Approximate values: calculated results with some random noise added.

For As replacing Si in atomic layer 2 of the interface between amorphous Ti0.50(Si,Ge)0.50 and Si0.5Ge0.5 (site 1, coordinated to 3 Ge and 1 Si, wide sample 1), the approximate r2SCAN (VASP, relaxed) electron Schottky barrier shift Δφ_Bn is about -0.17 eV.
Going by approximate r2SCAN+rVV10 with HSE06 band edges, the conduction-band offset (PtSe2 minus MoTeS) for a platinum diselenide/MoTeS van der Waals heterostructure should be 0.58 eV.
Using approximate HSE06, we find that the metastable E_CBM - E(3+/2+) for Ge on Y's site next to a vacancy of O in cubic Y2O3 (Ia-3) is 2.06 eV.
Note that the approximate HSE06 site energy inside Si0.5Ge0.5 with respect to that inside Ge for C substituting for Ge or Si at the interface between Si0.5Ge0.5 and the Ge(001) substrate (areal density 1.55 × 10¹⁴ cm⁻²) (remark: the alloy is an ordered stand-in) is -0.35 eV.
Approximate r2SCAN+rVV10 puts the energy per unit area to separate the interface into unrelaxed slabs for the hafnium (0001)–ML molybdenum ditelluride interface at 1.67 J/m2.
For diffusion of interstitial Cl in tetragonal zirconia (P4_2/nmc, charge state -1) (remark: The r2SCAN search in the smaller supercell gave a path whose top lies 0.7 eV above this path's highest saddle in that same cell; With this defect the whole of the smaller supercell can distort from the tetragonal structure, and fall in r2SCAN by 1.8 eV; The lowest form's or the saddle's largest moves, in the smaller cell and then in HSE06, add up to over 0.8 Å, so HSE06's value is less sure), we find the approximate r2SCAN E_m in the (0 0 1) plane to be about 0.24 eV.
System: a Mg-on-Hf substitution adjacent to a Ti-on-Hf substitution in HfZrO4 (HZO) (Pc, long-range-ordered alloy); functional: approximate HSE06; E(3-/4-) - E_VBM: about 5.45 eV.
Q: What is the approximate r2SCAN (VASP, relaxed) segregation energy with respect to a bulk site for Si-site In at the junction of amorphous Ti0.50Si0.50 with Si (sample no. 10, layer 1, site no. 1, local environment: 1 Ti, 4 Si)? A: about -1.20 eV.
Approximate HSE06 interfacial segregation energy (Si bulk reference) for H as an interstitial at the interface of Si0.5Ge0.5 on Si(111) (1.95×10¹⁴ per cm²) (remark: the alloy is an ordered stand-in): about -0.07 eV.
According to approximate r2SCAN (VASP, relaxed), the segregation energy with respect to a bulk site for a-Ti0.33Si0.67/Si interface model 2 with In_Si in plane 2 (site 1, 4 Si in the first shell) equals about -0.4 eV.
Within the approximate HSE06 + spin-orbit coupling approximation, the conduction-band offset (In0.875Ga0.125As minus In0.625Al0.375As0.8125Sb0.1875) for the junction between In0.625Al0.375As0.8125Sb0.1875 and InGaAs (87.5% In), strained to In0.875Ga0.125As (001) takes the value about -0.68 eV.
In the case of a Ga-on-Al substitution adjacent to a Ti-on-Al substitution in sapphire (alumina), the binding energy E_b ((Ga(Al)–Ti(Al))⁰ formed from Ga(Al)⁰ + Ti(Al)⁰, positive means attraction) from approximate r2SCAN is 0.00 eV.
What does approximate r2SCAN give for the formation energy of a vacancy of Ir-vacancy-assisted migration of Ir-site Mg in fcc iridium (Fm-3m)? 2.0 eV.
In the case of Ga substituting for Ge in plane 4 (site 3, 2 Ge and 2 Si neighbors) at the a-Ti0.50(Si,Ge)0.50/Si0.5Ge0.5 interface, sample 1, the segregation energy with respect to a bulk site from approximate r2SCAN (VASP, unrelaxed, k points: 2) is -0.30 eV.
The approximate r2SCAN data give the E_m in the (0 0 1) plane for Ti-vacancy-assisted migration of Ti-site Cr in hcp titanium (P6_3/mmc) as 0.4 eV.
